These calculated values have been blurred a little, so none is exact.

Result for the Nᵢ-Ti_Si complex in 4H-silicon carbide (#186) (remark: Ti_Si–N_i can rearrange into a lower defect), approximate HSE06 level, transition level ε(+1/+2) measured down from the CBM: about 2.8 eV.
The transition level ε(-1/0) measured down from the CBM that approximate HSE06 assigns to the C_O defect in α-aluminum oxide (#167) is about 4.55 eV.
Based on approximate HSE06, the transition level ε(-2/-1) measured down from the CBM for the V_W-Re_W complex in 2H-tungsten disulfide is estimated at 0.88 eV.
Here the transition level ε(-1/0) measured down from the CBM for the B_C-Al_Si complex in beta-silicon carbide is given by approximate HSE06 as 0.53 eV.
Approximate HSE06 | the Si_B-Al_B complex in h-boron nitride | transition level ε(0/+1) measured down from the CBM | 1.97 eV
The predicted transition level ε(0/+1) measured down from the CBM for Ge on Zr's site next to Sr on Zr's site in monoclinic ZrO2 (P21/c) (remark: the host may rearrange around Ge_Zr–Sr_Zr(+1); a lower state of Ge_Zr–Sr_Zr(+1) may be missing; the host may rearrange around Ge_Zr–Sr_Zr(0)), using approximate HSE06, is 4.3 eV.
Our approximate HSE06 estimate of the transition level ε(-2/0) measured down from the CBM for the La_Zr-F_O complex in HZO (#7, ordered alloy) (remark: F_O–La_Zr(-2) has rearranged away from the named sites; the host may rearrange around F_O–La_Zr(-2)) is about -0.1 eV.
Note on O on N's site next to Zr on Al's site in wurtzite AlN (P63mc): transition level ε(+1/+2) measured down from the CBM with approximate HSE06 is about 2.02 eV.
The entry for the V_Ge-V_Ge complex in diamond-cubic germanium (#227) (remark: v_Ge–v_Ge(0) may not be converged) records the approximate HSE06 transition level ε(-2/0) measured down from the CBM as 0.28 eV.
The approximate HSE06 value of the transition level ε(-3/-2) measured down from the CBM for the Ta_Hf-Sn_Hf complex in monoclinic hafnia (remark: some electrons of Sn_Hf–Ta_Hf(-2) may be the host's own; some electrons of Sn_Hf–Ta_Hf(-3) may be the host's own) is 0.1 eV.
Result for O on N's site next to a vacancy of N in Si2N2O (Cmc21), approximate HSE06 level, transition level ε(0/+2) measured down from the CBM: 4.44 eV.
We consider the Hᵢ-V_C complex in carbon (#227), for which the approximate HSE06 transition level ε(-2/-1) measured down from the CBM is about 1.13 eV.
With the approximate HSE06 functional, the transition level ε(-4/-2) measured down from the CBM for F on O's site next to a vacancy of Sc in cubic Sc2O3 (Ia-3) (remark: at or just beyond a band edge in HSE06) works out to about -0.2 eV.
Question: For the Hᵢ-N_O complex in A-lanthana, what is the transition level ε(-2/0) measured down from the CBM in approximate HSE06? Answer: about 0.98 eV.
